TiCuIn2 (P4/mmm), (102) surface / ML-r2SCAN / work function Φ 4.28 eV
(11-20)-oriented Tb3MoO9Co surface (P6_3), from the bulk band edges / ML-r2SCAN (remark: 4f levels left out) / ionization potential (IP) 5.08 eV
P2NiO4Se2 (Pm) / ML-r2SCAN+rVV10 / estimated band gap 1.36 eV
C15H10BrFO3Se (P-1) / ML-HSE06 / estimated band gap 3.67 eV
TaAlCa2O6 (I4/m) / ML-PBE0 / heat of formation -3.21 eV/atom
SrLa2B18 (P4/mmm) / ML-r2SCAN (remark: without LO-TO splitting) / top zone-centre optical mode 1225 cm-1
BaTiO3/K0.5Ag0.5Ta0.5Nb0.5O3 heterojunction on a (001) SrHf0.5Ge0.5O3 substrate / an ML model of a dielectric-dependent hybrid + SOC (remark: this method failed a lab check) / valence band offset E_v(BaTiO3) − E_v(K0.5Ag0.5Ta0.5Nb0.5O3) 0.00 eV
Fe2V9AlO27 (P-42m) / ML-r2SCAN+U / heat of formation -2.28 eV/atom